- SrV2P5O16 (Pc): ML-r2SCAN+U predicted band gap 0.45 eV
- Bi2Sn2Te5 (P-3m1): ML-rev-vdW-DF2 predicted band gap 0.18 eV